Estimated by a model fitted to DFT

When a pair made of a substitutional La impurity at the Hf site and a substitutional Lu impurity at the Hf site in HfO2 [Pca2_1, orthorhombic] is calculated with surrogate HSE06 hybrid DFT (remark: shallow levels aren't counted), the (2+/+) defect level above the top of the valence band is 0.42 eV.
We ran estimated HSE06 hybrid DFT on a pair made of a substitutional Ti impurity at the Si site and a substitutional vanadium impurity at the C site in 4H-SiC and found that its binding energy (positive means attraction) for Ti_Si[0] + vanadium_C[0] -> (Ti_Si–vanadium_C)[0] is 0.76 eV.